Surrogate-model predictions for possibly hypothetical materials (not calculations)

## CaNdMnSnO6 in P1
ML-r2SCAN+U results
remark: without LO-TO splitting
highest zone-center phonon: 685 cm-1